crystal	theory	remark	electron barrier from the first layer into the second [eV]
interface of β-Al₁.₂₅In₀.₂₅Ga₀.₅O₃ with β-Al₀.₅Sc₀.₅GaO₃, coherently strained to (010)-oriented β-In₀.₅Ga₁.₅O₃	an ML model of a dielectric-dependent hybrid+SOC	this method failed a lab check	0.2
interface of β-(In₀.₁₂₅Ga₀.₈₇₅)₂O₃ with β-AlIn₀.₅Ga₀.₅O₃, coherently strained to (010)-oriented β-Al₀.₇₅In₀.₅Ga₀.₇₅O₃	an ML model of a dielectric-dependent hybrid+SOC	this method failed a lab check	0.3